cubic NbN(100) on top of cubic InP(111)A, lattice match 3 was studied in ML-r2SCAN+rVV10 (remark: this method failed a lab check), where its interfacial work of separation equals 1.2 J/m².

Y3Ir2Al9 (Immm) was studied in ML-r2SCAN meta-GGA, where its electron-phonon resistivity at 300 K equals 37 μΩ-cm.

Ca5Sc2Al12O26 (P-1) (temperature: 300) was studied in ML-r2SCAN meta-GGA, where its κL (avg., isotopically pure, 300 K, r2SCAN-BTE) equals 5 W/(m·K).

a Nb3Pb/4H-SiC(000-1) Schottky junction was studied in ML-r2SCAN meta-GGA, where its interfacial energy equals 1.4 J/m².